Output of a DFT surrogate for possibly hypothetical materials (not simulated directly)

formula & symmetry & functional & remark & κ$_L$,min [W/(m·K)] \\
\hline
intermetallic TiRh$_8$ & I4/mmm & ML-r²SCAN & probably metallic, and in good metals electrons carry most of the heat & 1.29 \\
intermetallic Sr$_2$CaSc & Immm & ML-r2SCAN+rVV10 & probably metallic, and in good metals electrons carry most of the heat & 0.331 \\
Sc2Mg4Ag3Ge & P-4m2 & ML-r²SCAN & probably metallic, and in good metals electrons carry most of the heat & 0.637 \\
intermetallic Cr$_6$AlSn$_2$ & P$\bar{6}$2m & ML-r²SCAN & probably metallic, and in good metals electrons carry most of the heat & 0.87 \\
Sr8Ca4NiIr2Pd6Ru3 & I4/mmm & ML-r²SCAN & probably metallic, and in good metals electrons carry most of the heat & 0.487 \\
intermetallic La$_3$Zn$_2$IrSn$_3$ & P$\bar{6}$2m & ML-r²SCAN & probably metallic, and in good metals electrons carry most of the heat & 0.545 \\
gallosilicate bromide sodalite (Na$_4$Ga$_3$Si$_3$O$_{12}$Br) & - & ML-r²SCAN & - & 0.99 \\
intermetallic ScZrMo$_4$ & Pmmm & ML-r²SCAN & probably metallic, and in good metals electrons carry most of the heat & 0.91 \\
intermetallic Sc$_4$Zn & I4/mmm & ML-r²SCAN & probably metallic, and in good metals electrons carry most of the heat & 0.84 \\
intermetallic CaZn$_{11}$Ir & C2/m & ML-r²SCAN & probably metallic, and in good metals electrons carry most of the heat & 0.797 \\
BaGd2NiPo5 & Immm & ML-r2SCAN+U & - & 0.300 \\
Sr3Al3NbTi2O14 & Cm & ML-r²SCAN & - & 1.50 \\
intermetallic TiPd$_4$In$_3$ & P4/mmm & ML-r²SCAN & probably metallic, and in good metals electrons carry most of the heat & 0.701 \\
lithium ytterbium fluoride (LiYbF$_4$) & P2$_1$/c & ML-r2SCAN+U & - & 1.06 \\
NbTeO5 & P1 & ML-r²SCAN & - & 1.23 \\
In4SiSb2Te & I-42m & ML-r2SCAN+rVV10 & - & 0.423 \\
Sc4MgRh5 & P4/mmm & ML-r²SCAN & probably metallic, and in good metals electrons carry most of the heat & 1.01 \\
intermetallic Fe$_3$Mo$_2$Mn & P4/mmm & ML-r²SCAN & probably metallic, and in good metals electrons carry most of the heat & 1.13 \\
intermetallic HfCu$_2$Al$_5$ & I4/mmm & ML-r²SCAN & probably metallic, and in good metals electrons carry most of the heat & 1.20 \\
intermetallic EuZnGa & Pma2 & ML-r²SCAN & probably metallic, and in good metals electrons carry most of the heat & 0.562 \\
intermetallic Ti$_2$ZrV & P4/mmm & ML-r²SCAN & probably metallic, and in good metals electrons carry most of the heat & 0.88 \\
Ba2SrMg2 & Cmmm & ML-r²SCAN & probably metallic, and in good metals electrons carry most of the heat & 0.274 \\
Ca$_6$As$_3$N & P2$_1$/c & ML-r2SCAN+rVV10 & - & 0.673 \\
Ca2VCl8 & C2/m & ML-r2SCAN+U & - & 0.488 \\